However they are worded, all statements below give machine-learned estimates of the named method's results, not calculations or measurements. Some random noise has been added.

Estimated HSE06 puts the neutral-pair binding energy (positive when the pair is more stable than its separate neutral parts) for the Mo-on-Ge substitution in the first coordination shell of an interstitial Hf atom in Ge at about 2.2 eV.
The binding energy for a complex of As occupying one Ge site and a single Li atom replacing Ge at nearest-neighbour separation in SiGe (remark: all defects neutral), according to estimated HSE06, is 1.3 eV.
If you need the bulk-to-interface transfer energy (dopant energy at the best interface site minus that in the semiconductor) for C on a host lattice site placed at the Gd3Si5-on-SiGe(001) interface (remark: an idealized interface), estimated r2SCAN gives about -1.7 eV.
[estimated HSE06] The binding energy (cost of moving the two defects far apart, all species neutral) for the Nb_i defect with a single Br atom replacing N as its nearest neighbour in Si3N4 is about -0.6 eV.
Estimated pairing energy (isolated neutral defects minus neutral pair, positive if bound) for the 1NN complex of Pd on the Sn sublattice with one Au atom in place of a host Sn atom in rutile SnO2 (estimated HSE06): about 0.3 eV.
For a single Nb interstitial directly beside an extra Fe atom between lattice sites in SiGe, ordered as zinc blende (the real alloy is random), the estimated HSE06 binding energy (neutral pair relative to its separate neutral parts, positive if bound) is about 0.8 eV.
Estimated HSE06 predicts the total neutral-cluster binding energy for a dopant-vacancy complex of composition SbSV in Ge to be 3.8 eV.
Note that the estimated HSE06 binding energy (drop in energy from two distant neutral defects to one neutral pair) for a single Nb interstitial as a nearest neighbour of Cl at a site normally held by O in Al2O3 (C2/m) is -0.7 eV.
Going by estimated r2SCAN, the relaxed film-substrate work of separation for a film of Co(0001) on X2 oxyorthosilicate-type Y2SiO5(-111) with 2.6e14 atoms/cm² of O at the interface (remark: not checked against measurements) should be about 1.2 J/m².
Evaluating the relaxed adhesion energy (work per area to split the interface, minimized over which surface keeps the impurity) for Ta2O5(100) (B-type pentoxide structure) covered first with 8.7 atoms of N per square nanometre and then with Ta(110) (remark: not checked against measurements) with estimated r2SCAN gives 1.41 J/m2.
The short answer is that the estimated r2SCAN segregation energy (dopant energy at the best interface site minus that inside the semiconductor) for B at a site normally held by Ge sitting between the alpha-FeSi2 (tetragonal) film and the Ge(001) surface (remark: an idealized interface) is about -1.2 eV.
As for F at an interstitial site adjacent to As on the O sublattice in monoclinic HfO2 (remark: all defects neutral), the pairwise binding energy with estimated HSE06 comes out at 1.48 eV.
Estimated HSE06 puts the neutral-interstitial binding energy for Ge containing one Co atom in an interstitial position attached to a vacancy decorated with four Se on adjacent substitutional sites at 1.6 eV.
The estimated HSE06 pairwise binding energy for Pd at an interstitial site and H on the O sublattice side by side in bixbyite Y2O3 (remark: all defects neutral) is 4.34 eV.
[estimated HSE06] The binding energy (cost of moving the two defects far apart, all species neutral) for the Ga monovacancy in GaP (F-43m) after capturing an interstitial Fe atom is about 5.0 eV.
Within the estimated r2SCAN approximation, the bulk-to-interface segregation energy for the Zr interstitial where HfN meets SiGe(110) (remark: an idealized interface) takes the value -2.70 eV.
